ML estimates

SrCu2GeSe4 (P3121), interstitial Ge by ML-DFT-HSE06 (remark: further charges may be stable) -> (0/-) CTL above the VBM 1.39 eV
Rb₆MgCd₆Se₆O₂₂ (R3̄m, No. 166), absolute temperature 300 K by ML-DFT-r2SCAN -> isotopically pure lattice thermal conductivity 0.96 W/(m K)
amorphous silicon aluminum oxynitride (Al/(Si+Al) = 0.29, N/(N+O) = 0.27) by ML-DFT-r2SCAN (remark: a learned potential made the glass) -> formation energy per atom -2.38 eV atom⁻¹
GaF₃(011̄2) (R3̄c)/BaTe₂(112) (I4/mcm) heterojunction by ML-r2SCAN+rVV10 with HSE06 band edges -> VBM of GaF₃ relative to BaTe₂ -6.36 eV
LaAgCl4 (P4/mmm) by ML-G0W0 with spin-orbit coupling -> predicted band gap 5.50 eV
Nb₂Se₃(101̄) (P2₁/m)/Y₂Ti₂O₇(100) (Fd3̄m) by ML-r2SCAN+rVV10 with HSE06 band edges (remark: this method failed a lab check) -> Φ_Bn 0.91 eV
SrLaHfIrO₆ (Pc, No. 7) by ML-DFT-r2SCAN -> modulus of elasticity in shear 71 GPa
magnesium aluminum gallium telluride MgAlGaTe₄ (Pm, No. 6), neutral V_Al defect, in the aluminum-rich limit by ML-r2SCAN+rVV10 -> formation energy 2.66 eV
bilayer Hf2S by ML-r2SCAN+rVV10 (remark: this method failed a lab check) -> separation work 0.485 J m-2
chalcopyrite CdSiSb₂, Ho_Cd defect, growth conditions giving the lowest defect formation energy by ML-r2SCAN+rVV10 with HSE06 band edges (remark: further charges may be stable) -> formation energy ΔE_f with the Fermi level at the center of the bandgap 2.12 eV
bismuth aluminum chloride BiAlCl₆ (R3, No. 146) by ML-r2SCAN+U+rVV10 -> predicted band gap 4.05 eV
Gd₂CoGa intermetallic (C222₁, No. 20) by ML-DFT-r2SCAN -> predicted band gap 0.00 eV
barium indium nitride Ba₃InN₃ (Pnma, No. 62), temperature: 300 by ML-DFT-r2SCAN -> lattice contribution to the thermal conductivity at 300 K (directional average, single isotope per element, r2SCAN + BTE) 1.27 W/(m K)
strontium thiocyanate (C2/c, No. 15), (111)-oriented surface, from the bulk band edges by ML-DFT-HSE06 -> VBM depth below vacuum 7.23 eV
ErCo3Si2 (P63/mmc) by ML-DFT-r2SCAN -> plasma energy 4.10 eV
amorphous Ge18Te70Se12 by ML-r2SCAN+rVV10 (remark: a learned potential made the glass) -> Young's modulus of elasticity 18.5 GPa
Ag₆GaSn intermetallic (P4/mmm, No. 123) by ML-DFT-r2SCAN -> bulk modulus B 94 GPa
Ti2Co2AgCr5 (P4/mbm) by ML-DFT-r2SCAN -> plasma energy 2.11 eV
scandium indium antimonide Sc₂In₈Sb (P4/mmm, No. 123) by ML-DFT-r2SCAN -> bulk modulus B 56 GPa
praseodymium yttrium gallium oxide Pr₂YGaO₆ (P2₁/c, No. 14), neutral V_O defect, in the oxygen-rich limit by ML-DFT-r2SCAN -> formation energy 6.05 eV
SiO₂/HfO₂ (amorphous, oxide dipole layer with Pr/Nb = 75/25) by ML-DFT-r2SCAN (remark: a learned potential made the glass; this method failed a lab check; the HfO2 is largely crystalline) -> Vth change -0.463 V
GaPd₃Be₂ intermetallic (P6/mmm, No. 191) by ML-DFT-r2SCAN -> bulk modulus B 163 GPa
single-layer h-BN/Mg(101̄0) by ML-r2SCAN+rVV10 with HSE06 band edges (remark: this method failed a lab check) -> Φ_Bn 2.19 eV
Ba₅Mg₂In intermetallic (Pbam, No. 55) by ML-DFT-r2SCAN -> predicted band gap 0.00 eV
Mn2GaCr3S8 (R-3m), Mn on Ga's site by ML-DFT-HSE06 (remark: further charges may be stable) -> (+/0) CTL above the VBM 0.16 eV
HgGaScSiAs₄ (P222, No. 16), (120)-oriented surface by ML-DFT-r2SCAN -> specific surface energy 0.58 J m-2
calcium platinum tin oxide Ca₂PtSnO₆ (P2₁/c, No. 14), Hᵢ defect by ML-DFT-HSE06 (remark: further charges may be stable) -> (0/-) CTL above the VBM 2.53 eV
amorphous Tm₂O₃ on a GaAs substrate by ML-r2SCAN with hybrid band edges (remark: a learned potential made the glass; this method failed a lab check; 4f levels left out) -> conduction-edge offset (barrier for electrons) 1.83 eV
BaSrAg₂Te₂F₂ (P4mm, No. 99), Sc_Sr defect by ML-DFT-HSE06 (remark: further charges may be stable) -> (0/-) CTL above the VBM 2.21 eV
a-Te₀.₅₁Ge₀.₂₅P₀.₁₉La₀.₀₅ by ML-r2SCAN+rVV10 (remark: a learned potential made the glass) -> mass per unit volume 5.14 g/cm³
LaZr4Se8 (R-3m), neutral Se vacancy, Se-rich by ML-DFT-r2SCAN -> formation energy 3.88 eV
Al₂Cu₄NiAg₂O₉ (Pnn2, No. 34) by ML-r2SCAN+rVV10 -> bulk modulus B 143 GPa